# Machine-learning estimates for known or invented materials

ML-r2SCAN meta-GGA gives tetragonal La2Zn2SbPO2 [No. 99] a bulk modulus B0 of 72 GPa. ML-r2SCAN meta-GGA gives Sb on InAlAs2(001) an interface energy E_int of 0.6 J m-2.